Learned estimates of DFT results for materials that may not exist (not calculations):

ML-r2SCAN with hybrid band edges predicts that the interface between praseodymium(III) oxide and gallium antimonide (remark: a learned potential made the glass; this method failed a lab check; 4f levels left out) has a conduction band offset (CBO, the insulator minus the semiconductor) of 2.01 eV. ML-r2SCAN with hybrid band edges gives the interface between lanthanum dititanate and 1L molybdenum diselenide (remark: a learned potential made the glass; this method failed a lab check) a conduction band offset (CBO, the insulator minus the semiconductor) of 2.28 eV. ML-r2SCAN with hybrid band edges gives amorphous Al0.9Nb0.1O1.6 on Si (remark: a learned potential made the glass; this method failed a lab check) a conduction band offset (CBO, the insulator minus the semiconductor) of 1.20 eV. ML-r2SCAN with hybrid band edges predicts that amorphous La0.8Y0.2O1.5 on 4H-SiC (remark: a learned potential made the glass; this method failed a lab check) has a conduction band offset (CBO, the insulator minus the semiconductor) of 0.03 eV. ML-r2SCAN with hybrid band edges gives the interface between La0.5B0.5O0.33N0.78 and gallium antimonide (remark: a learned potential made the glass; this method failed a lab check) a conduction band offset (CBO, the insulator minus the semiconductor) of 1.65 eV. ML-r2SCAN with hybrid band edges gives the interface between holmium titanate and indium phosphide (remark: a learned potential made the glass; this method failed a lab check; 4f levels left out) a conduction band offset (CBO, the insulator minus the semiconductor) of 1.85 eV. ML-r2SCAN with hybrid band edges gives the interface between Pr0.9Ti0.1O0.94N0.4 and 3C-SiC (remark: a learned potential made the glass; this method failed a lab check; 4f levels left out) a conduction band offset (CBO, the insulator minus the semiconductor) of 1.45 eV. ML-r2SCAN with hybrid band edges predicts that the interface between Si0.8N0.2O2.1 and indium phosphide (remark: a learned potential made the glass; this method failed a lab check) has a conduction band offset (CBO, the insulator minus the semiconductor) of 4.10 eV. ML-r2SCAN with hybrid band edges gives the interface between B0.6Y0.4O1.29N0.14 and 1L molybdenum disulfide (remark: a learned potential made the glass; this method failed a lab check) a conduction band offset (CBO, the insulator minus the semiconductor) of 3.15 eV. ML-r2SCAN with hybrid band edges predicts that amorphous AlDyO3 on GaN (remark: a learned potential made the glass; this method failed a lab check; 4f levels left out) has a conduction band offset (CBO, the insulator minus the semiconductor) of 1.90 eV. ML-r2SCAN with hybrid band edges predicts that the interface between Hf0.9Sc0.1O1.67N0.19 and 1L molybdenum disulfide (remark: a learned potential made the glass; this method failed a lab check) has a conduction band offset (CBO, the insulator minus the semiconductor) of 2.25 eV. ML-r2SCAN with hybrid band edges gives the interface between Tm0.7Ga0.3O1.5 and gallium arsenide (remark: a learned potential made the glass; this method failed a lab check; 4f levels left out) a conduction band offset (CBO, the insulator minus the semiconductor) of 1.45 eV. ML-r2SCAN with hybrid band edges predicts that the interface between Ti0.9Mg0.1O1.9 and 4H-SiC (remark: a learned potential made the glass; this method failed a lab check) has a conduction band offset (CBO, the insulator minus the semiconductor) of -0.39 eV. ML-r2SCAN with hybrid band edges gives the interface between Mg0.7Hf0.3O1.3 and gallium nitride (remark: a learned potential made the glass; this method failed a lab check) a conduction band offset (CBO, the insulator minus the semiconductor) of 1.41 eV. ML-r2SCAN with hybrid band edges predicts that amorphous Ti0.7Si0.3O1.22N0.52 on GaN (remark: a learned potential made the glass; this method failed a lab check) has a conduction band offset (CBO, the insulator minus the semiconductor) of 0.69 eV. ML-r2SCAN with hybrid band edges predicts that the interface between HfO1.22N0.52 and gallium nitride (remark: a learned potential made the glass; this method failed a lab check) has a conduction band offset (CBO, the insulator minus the semiconductor) of 1.09 eV. ML-r2SCAN with hybrid band edges predicts that the interface between B0.6Si0.4O1.03N0.44 and gallium nitride (remark: a learned potential made the glass; this method failed a lab check) has a conduction band offset (CBO, the insulator minus the semiconductor) of 4.08 eV. ML-r2SCAN with hybrid band edges predicts that the interface between Al0.6Sc0.4O1.5 and gallium antimonide (remark: a learned potential made the glass; this method failed a lab check) has a conduction band offset (CBO, the insulator minus the semiconductor) of 2.47 eV. ML-r2SCAN with hybrid band edges predicts that the interface between Al0.6Zn0.4O1.3 and 4H-SiC (remark: a learned potential made the glass; this method failed a lab check) has a conduction band offset (CBO, the insulator minus the semiconductor) of -0.20 eV. ML-r2SCAN with hybrid band edges predicts that amorphous Al0.5Ti0.5O1.07N0.46 on SiGe3 (remark: a learned potential made the glass; this method failed a lab check) has a conduction band offset (CBO, the insulator minus the semiconductor) of 0.85 eV. ML-r2SCAN with hybrid band edges predicts that the interface between Si0.9Lu0.1O1.95 and indium arsenide (remark: a learned potential made the glass; this method failed a lab check) has a conduction band offset (CBO, the insulator minus the semiconductor) of 4.90 eV. ML-r2SCAN with hybrid band edges predicts that the interface between Ta2Ti2O9 and 4H-SiC (remark: a learned potential made the glass; this method failed a lab check) has a conduction band offset (CBO, the insulator minus the semiconductor) of -0.04 eV. ML-r2SCAN with hybrid band edges gives the interface between Hf0.6Ti0.4O1.45N0.36 and Ge7Sn (remark: a learned potential made the glass; this method failed a lab check) a conduction band offset (CBO, the insulator minus the semiconductor) of 1.83 eV. ML-r2SCAN with hybrid band edges predicts that the interface between HfxSi1−xO2 (x = 0.9) and SiGe (remark: a learned potential made the glass; this method failed a lab check) has a conduction band offset (CBO, the insulator minus the semiconductor) of 2.14 eV. ML-r2SCAN with hybrid band edges gives the interface between Hf0.8Lu0.2O1.9 and 4H-SiC (remark: a learned potential made the glass; this method failed a lab check) a conduction band offset (CBO, the insulator minus the semiconductor) of 0.78 eV. ML-r2SCAN with hybrid band edges gives the interface between gallium(III) telluride and gallium arsenide (remark: a learned potential made the glass; this method failed a lab check) a conduction band offset (CBO, the insulator minus the semiconductor) of 1.15 eV. ML-r2SCAN with hybrid band edges, after melting in r2SCAN predicts that the interface between Nb0.8Sc0.2O2.3 and InGaAs2 (remark: this method failed a lab check) has a conduction band offset (CBO, the insulator minus the semiconductor) of 1.64 eV. ML-r2SCAN with hybrid band edges predicts that the interface between Ta0.6Al0.4O2.1 and 1L molybdenum disulfide (remark: a learned potential made the glass; this method failed a lab check) has a conduction band offset (CBO, the insulator minus the semiconductor) of 1.51 eV. ML-r2SCAN with hybrid band edges predicts that the interface between Ti0.6Be0.4O1.6 and gallium nitride (remark: a learned potential made the glass; this method failed a lab check) has a conduction band offset (CBO, the insulator minus the semiconductor) of 0.82 eV. ML-r2SCAN with hybrid band edges predicts that the interface between Sr0.8Hf0.2O1.2 and 1L molybdenum ditelluride (remark: a learned potential made the glass; this method failed a lab check) has a conduction band offset (CBO, the insulator minus the semiconductor) of 2.80 eV. ML-r2SCAN with hybrid band edges gives the interface between Y0.6Er0.4O1.5 and 1L molybdenum disulfide (remark: a learned potential made the glass; this method failed a lab check; 4f levels left out) a conduction band offset (CBO, the insulator minus the semiconductor) of 3.41 eV. ML-r2SCAN with hybrid band edges gives the interface between PYO4 and InGaAs2 (remark: a learned potential made the glass; this method failed a lab check) a conduction band offset (CBO, the insulator minus the semiconductor) of 4.15 eV.